| Crystal | Symmetry | Functional | Estimated band gap with spin-orbit coupling [eV] |
|---|---|---|---|
| RhIr₄CuGa₂ | No. 123 | ML-r2SCAN | 0.0 |